Values estimated by a neural network for real and hypothetical materials (not first-principles results)

crystal	method	remark	work of separation [J/m²]
R-3m Ti5Al2C3(0001) on Fm-3m K2O(111)	ML-r²SCAN+rVV10	this method failed a lab check	0.44